Values estimated by a neural network (not simulated directly):

We ran ML-r²SCAN on Sm₄Y₂Sc₆Si₆C₃ (P-4) (remark: 4f levels left out) and found that its bandgap calculated with spin–orbit coupling (SOC) is 0.00 eV.
We ran ML-r²SCAN on La₃HfN₄ (Pmn2₁) and found that its bandgap calculated with spin–orbit coupling (SOC) is 0.00 eV.
When BaPt₂Zn₂ (I4/mmm) is calculated with ML-r²SCAN, the bandgap calculated with spin–orbit coupling (SOC) is 0.00 eV.
When MgTi2O2(AsO4)2 (Fdd2) is calculated with ML-HSE06, the bandgap calculated with spin–orbit coupling (SOC) is 4.73 eV.
When Ti₂Si₄SnBiSe₁₂ (R3m) is calculated with ML-r2SCAN+rVV10, the bandgap calculated with spin–orbit coupling (SOC) is 0.03 eV.
When EuAgTl₂ (Cmcm) is calculated with ML-r²SCAN, the bandgap calculated with spin–orbit coupling (SOC) is 0.00 eV.
When B₃Fe₄Ge₄ (Immm) is calculated with ML-r²SCAN, the bandgap calculated with spin–orbit coupling (SOC) is 0.00 eV.
When Sr3CaTa4Be4F24 (P1) is calculated with ML-r2SCAN+U+rVV10, the bandgap calculated with spin–orbit coupling (SOC) is 2.15 eV.
When NiPtCuAl (F-43m) is calculated with ML-r²SCAN, the bandgap calculated with spin–orbit coupling (SOC) is 0.00 eV.
We ran ML-r²SCAN on NaMoO₂(PO₄) (P2₁/c) and found that its bandgap calculated with spin–orbit coupling (SOC) is 3.35 eV.
We ran ML-r²SCAN on Ta₆V₁₆CoMo (P2/m) and found that its bandgap calculated with spin–orbit coupling (SOC) is 0.00 eV.
We ran ML-HSE06 on ScNiAg3Bi3 (Pmmn) and found that its bandgap calculated with spin–orbit coupling (SOC) is 0.00 eV.